According to ML-r2SCAN+rVV10, amorphous InSnZnGeOx (In:Sn:Zn:Ge = 29:28:23:20) (remark: a learned potential made the glass) has a volumetric mass density of 6.09 g/cm^3.
At the ML-r2SCAN+rVV10 level, amorphous Ge–As–Te–Se (27 at.% Ge, 16 at.% As, 38 at.% Te and 19 at.% Se) (remark: a learned potential made the glass) shows a volumetric mass density of 5.02 g/cm^3.
According to ML-r2SCAN+rVV10, amorphous W58Ta42 oxide (remark: a learned potential made the glass) has a volumetric mass density of 6.05 g/cm^3.
At the ML-r2SCAN+rVV10 level, amorphous Hf-Y-O-N (cation ratio Hf:Y = 73:27, N/(N+O) = 0.24) (remark: a learned potential made the glass) shows a volumetric mass density of 8.52 g/cm^3.
At the ML-r²SCAN level, amorphous Ni68Al32 (remark: a learned potential made the glass) shows a volumetric mass density of 7.02 g/cm^3.
At the ML-r2SCAN+rVV10 level, amorphous Au54Si46 oxide (remark: a learned potential made the glass) shows a volumetric mass density of 5.61 g/cm^3.
At the ML-r2SCAN+rVV10 level, amorphous BLaSiOx (B:La:Si = 54:37:9) (remark: a learned potential made the glass) shows a volumetric mass density of 4.24 g/cm^3.
At the ML-r2SCAN+rVV10 level, amorphous SnZnHfOx (Sn:Zn:Hf = 64:26:10) (remark: a learned potential made the glass) shows a volumetric mass density of 6.74 g/cm^3.
According to ML-r2SCAN+rVV10, amorphous Sb32Se35S33 (remark: a learned potential made the glass) has a volumetric mass density of 4.48 g/cm^3.
At the ML-r2SCAN+rVV10 level, amorphous AlTiOx (Al:Ti = 75:25) (remark: a learned potential made the glass) shows a volumetric mass density of 3.41 g/cm^3.
According to ML-r2SCAN+rVV10, amorphous Zr96K4 oxide (remark: a learned potential made the glass) has a volumetric mass density of 5.43 g/cm^3.
At the ML-r2SCAN+rVV10 level, amorphous Zr-Hf-O-N (cation ratio Zr:Hf = 60:40, N/(N+O) = 0.82) (remark: a learned potential made the glass) shows a volumetric mass density of 7.42 g/cm^3.
According to ML-r²SCAN, amorphous Fe–Nb–B–P (67 at.% Fe, 6 at.% Nb, 22 at.% B and 5 at.% P) (remark: a learned potential made the glass) has a volumetric mass density of 7.26 g/cm^3.
According to ML-r2SCAN+rVV10, amorphous P–Te–Se (14 at.% P, 72 at.% Te and 14 at.% Se) (remark: a learned potential made the glass) has a volumetric mass density of 5.26 g/cm^3.
According to ML-r²SCAN, amorphous Ga–Hf–Co–B (63 at.% Ga, 13 at.% Hf, 7 at.% Co and 17 at.% B) (remark: a learned potential made the glass) has a volumetric mass density of 8.04 g/cm^3.
At the ML-r2SCAN+rVV10 level, amorphous Hf40In29Zn18Sn13 oxide (remark: a learned potential made the glass) shows a volumetric mass density of 7.78 g/cm^3.
According to ML-r2SCAN+rVV10, amorphous Sn76In14W10 oxide (remark: a learned potential made the glass) has a volumetric mass density of 6.65 g/cm^3.
At the ML-r2SCAN+rVV10 level, amorphous SiWBaOx (Si:W:Ba = 59:22:19) (remark: a learned potential made the glass) shows a volumetric mass density of 3.92 g/cm^3.
At the ML-r²SCAN level, amorphous Co–Fe–B (53 at.% Co, 12 at.% Fe and 35 at.% B) (remark: a learned potential made the glass) shows a volumetric mass density of 7.75 g/cm^3.
According to ML-r2SCAN+rVV10, amorphous Ge–Sb–Se (9 at.% Ge, 31 at.% Sb and 60 at.% Se) (remark: a learned potential made the glass) has a volumetric mass density of 4.96 g/cm^3.
According to ML-r2SCAN+rVV10, amorphous LaLiOx (La:Li = 83:17) (remark: a learned potential made the glass) has a volumetric mass density of 5.93 g/cm^3.
At the ML-r2SCAN+rVV10 level, amorphous Al82La18 oxynitride with 37% N (remark: a learned potential made the glass) shows a volumetric mass density of 3.93 g/cm^3.
At the ML-r²SCAN level, amorphous Ni–Zr (52 at.% Ni and 48 at.% Zr) (remark: a learned potential made the glass) shows a volumetric mass density of 7.61 g/cm^3.
At the ML-r²SCAN level, amorphous Mo–Co–Si (55 at.% Mo, 29 at.% Co and 16 at.% Si) (remark: a learned potential made the glass) shows a volumetric mass density of 9.02 g/cm^3.